Estimates, from a fitted model

Each compound, then its ML-estimated formation enthalpy [eV/atom]
copper antimonide (CuSb$_2$) [Cmce, orthorhombic] = -0.03
potassium tungsten nitride (K$_3$WN$_3$) = -0.54
niobium bismuth oxide (NbBi$_3$O$_7$) = -1.79
Mn2Si = -0.33
RbAsO$_3$ = -1.78
cesium aluminum oxide (CsAl$_9$O$_{14}$) = -3.39
europium copper hydride (EuCu$_3$H$_8$) = -0.12
magnesium bismuth antimonide (Mg$_3$Bi$_{1.8}$Sb$_{0.2}$) = -0.34
MgH$_2$Br$_2$O = -1.49
MgHg3O4 = -1.06
NaTe = -0.80
intermetallic LuW$_{12}$ = 0.01
potassium nitride (KN) = -0.13
intermetallic Eu$_5$In$_3$ = -0.54
Ca$_2$SiSe$_4$ = -1.56
Hg$_2$NaNO$_5$ = -0.68
LaSeBrO$_3$ [Pnma, orthorhombic] = -2.26
Ni6Ge3C2O16 = -1.59
TbBi3 [Pm-3m] = -0.54
intermetallic Li$_2$Y [P6$_3$/mmc, hexagonal] = 0.00
europium bromide (EuBr$_2$) = -2.38
palladium bromide (PdBr$_4$) = -0.26
barium manganese nitride (BaMnN$_3$) = -0.51
Fe$_3$Sc$_2$Eu$_2$P$_3$O$_{18}$ = -2.87
GaHS2 = -0.68
manganese molybdenum oxide (Mn$_2$MoO$_7$) = -1.82
dysprosium arsenide (DyAs$_5$) = -0.54
intermetallic PrAlPd$_4$ = -0.84
rubidium sodium cerium chloride (Rb$_2$NaCeCl$_6$) = -2.44
ScH$_6$NO$_7$ = -1.26
Nd5Sb3 = -1.13
intermetallic RuPt$_4$ [Fm$\bar{3}$m, cubic] = 0.05